Estimated by a model fitted to DFT

{"formula": "Al2O3 (aluminum(III) oxide)", "sg": "C2/m", "case": "Fe diffusing interstitially, θ-phase, doubly positive", "xc": "estimated r²SCAN", "migration barrier [eV]": 0.69}
{"formula": "GaSb (gallium(III) antimonide)", "sg": "F-43m", "case": "vacancy-assisted diffusion of substitutional Si on Ga sites, zinc-blende, net charge 0", "xc": "surrogate r²SCAN", "migration barrier [eV]": 1.66}
{"formula": "HfO2 (hafnium(IV) oxide)", "sg": "Pca2_1", "case": "Y diffusing interstitially, polar orthorhombic, triply positive", "xc": "ML-predicted r²SCAN", "migration barrier [eV]": 2.45}
{"formula": "BeO (beryllium monoxide)", "sg": "P6_3mc", "case": "Fe diffusing interstitially, wurtzite, singly positive", "xc": "ML-predicted r²SCAN", "migration barrier [eV]": 0.92}
{"formula": "ZnO", "sg": "P63mc", "case": "Ti migration by the interstitial mechanism, wurtzite, charge +4", "xc": "ML-estimated r²SCAN", "migration barrier [eV]": 1.47}
{"formula": "ZrSiO4", "sg": "I41/amd", "case": "As migration by the vacancy mechanism, zircon-type, on O's site, paired with a vacancy of O, charge +1", "xc": "ML-r²SCAN", "migration barrier [eV]": 2.94}
{"formula": "Si", "sg": "Fd-3m", "case": "Zr migration by the interstitial mechanism, diamond-cubic, charge +1", "xc": "surrogate r²SCAN", "migration barrier [eV]": 2.3}
{"formula": "SiC", "sg": "F-43m", "case": "Cr migration by the interstitial mechanism, 3C, charge +2", "xc": "ML-r²SCAN", "migration barrier [eV]": 3.34}
{"formula": "HfZrO4 (hafnium zirconate)", "sg": "Pc", "case": "Cu diffusing interstitially, ordered ferroelectric, singly negative", "xc": "surrogate r²SCAN", "migration barrier [eV]": 1.24}
{"formula": "Co", "sg": "P63/mmc", "case": "S migration by the vacancy mechanism, hcp, on Co's site, paired with a vacancy of Co", "xc": "estimated r²SCAN", "migration barrier [eV]": 0.81}
{"formula": "Ge (germanium)", "sg": "Fd-3m", "case": "Mn diffusing interstitially, diamond-cubic, doubly positive", "xc": "estimated r²SCAN", "migration barrier [eV]": 0.51}
{"formula": "GaInAs2", "sg": "P-4m2", "case": "Hf diffusing interstitially, ordered zinc-blende, doubly positive", "xc": "estimated HSE", "migration barrier [eV]": 1.24}
{"formula": "In2O3 (diindium trioxide)", "sg": "Ia-3", "case": "vacancy-assisted diffusion of substitutional C on O sites, bixbyite, net charge 0", "xc": "ML-r²SCAN", "migration barrier [eV]": 1.96}
{"formula": "WS2 (tungsten(IV) sulfide)", "sg": "P6_3/mmc", "case": "Cl diffusing interstitially, bulk 2H, singly positive", "xc": "ML-predicted r²SCAN", "migration barrier [eV]": 0.88}
{"formula": "Sc2O3", "sg": "Ia-3", "case": "Mn migration by the vacancy mechanism, bixbyite, on Sc's site, paired with a vacancy of Sc, charge -3", "xc": "ML-r²SCAN", "migration barrier [eV]": 2.35}
{"formula": "GeO2", "sg": "P3121", "case": "B migration by the interstitial mechanism, α-quartz, charge 0", "xc": "ML-HSE", "migration barrier [eV]": 2.03}
{"formula": "TaC (tantalum(IV) carbide)", "sg": "Fm-3m", "case": "vacancy-assisted diffusion of substitutional H on C sites, rock-salt", "xc": "ML-predicted r²SCAN", "migration barrier [eV]": 2.39}
{"formula": "InP", "sg": "F-43m", "case": "Al migration by the vacancy mechanism, zinc-blende, on In's site, paired with a vacancy of In, charge -3", "xc": "ML-estimated HSE", "migration barrier [eV]": 2.27}
{"formula": "GaN (gallium mononitride)", "sg": "P6_3mc", "case": "vacancy-assisted diffusion of substitutional Re on Ga sites, wurtzite, singly positive", "xc": "ML-predicted HSE", "migration barrier [eV]": 2.9}
{"formula": "CdTe (cadmium(II) telluride)", "sg": "F-43m", "case": "Se diffusing interstitially, zinc-blende, net charge 0", "xc": "ML-predicted r²SCAN", "migration barrier [eV]": 0.58}
{"formula": "CaF2 (calcium difluoride)", "sg": "Fm-3m", "case": "B diffusing interstitially, fluorite-type, singly positive", "xc": "estimated r²SCAN", "migration barrier [eV]": 0.95}
{"formula": "ZrO2 (zirconium(IV) oxide)", "sg": "P2_1/c", "case": "Mn diffusing interstitially, monoclinic, singly positive", "xc": "ML-predicted r²SCAN", "migration barrier [eV]": 2.87}
{"formula": "AlAs (aluminium arsenide)", "sg": "F-43m", "case": "vacancy-assisted diffusion of substitutional Mo on Al sites, zinc-blende, doubly negative", "xc": "ML-r²SCAN", "migration barrier [eV]": 2.16}
{"formula": "Y2O3", "sg": "Ia-3", "case": "Na migration by the interstitial mechanism, bixbyite, charge +1", "xc": "estimated HSE", "migration barrier [eV]": 1.39}
{"formula": "SrTiO3", "sg": "I4/mcm", "case": "Cl migration by the interstitial mechanism, tetragonal, charge +3", "xc": "ML-estimated HSE", "migration barrier [eV]": 1.69}
{"formula": "HfSiO4", "sg": "I41/amd", "case": "Mn migration by the interstitial mechanism, zircon-type, charge 0", "xc": "ML-predicted r²SCAN", "migration barrier [eV]": 0.61}
{"formula": "C", "sg": "Fd-3m", "case": "Fe migration by the interstitial mechanism, diamond-cubic, charge +1", "xc": "ML-predicted r²SCAN", "migration barrier [eV]": 1.23}
{"formula": "ZnSe (zinc monoselenide)", "sg": "F-43m", "case": "Ti diffusing interstitially, zinc-blende, doubly positive", "xc": "ML-estimated r²SCAN", "migration barrier [eV]": 1.24}
{"formula": "Cu2O (red copper oxide)", "sg": "Pn-3m", "case": "vanadium diffusing interstitially, cuprite, net charge +5", "xc": "ML-predicted r²SCAN", "migration barrier [eV]": 1.08}
{"formula": "CoSi2 (cobalt disilicide)", "sg": "Fm-3m", "case": "vacancy-assisted diffusion of substitutional Al on Si sites, fluorite-type", "xc": "ML-predicted r²SCAN", "migration barrier [eV]": 1.96}
{"formula": "TiO2 (titanium(IV) oxide)", "sg": "P4_2/mnm", "case": "Cr diffusing interstitially, rutile, doubly positive", "xc": "ML-r²SCAN", "migration barrier [eV]": 1.6}
{"formula": "ZnTe", "sg": "F-43m", "case": "Ge migration by the interstitial mechanism, zinc-blende, charge 0", "xc": "surrogate HSE", "migration barrier [eV]": 0.6}